- monoclinic Ca2ZnSn2 (C2/m): ML-DFT-r2SCAN absorption cross section per particle volume (C_abs/V) for a small sphere immersed in water, 400 to 700 nm 11.0 μm²/μm³